Estimates, from a fitted model

For each compound: ML-estimated highest optical phonon frequency [meV]; ML-estimated volume modulus [GPa]; ML-estimated volume per atom [Å³]; ML-estimated thermal conductivity k [W/(cm K)]
SrFeMn(VO4)2 111 90 13.15 0.0219
MgCoN2 96.0 140 10.79 0.250
CaBe4La6PtO16 115 140 12.58 0.0208
Ir0.15Al0.85H3 272 28 9.41 0.051
Ni4H10 191 110 5.84 0.335
Ce0.5Ca0.5 16.9 20 40.0 0.216
RbCo2BrF12 82.1 19 14.80 0.0105
Hf0.57Ti0.43SiSe4 60.6 35 24.3 0.0117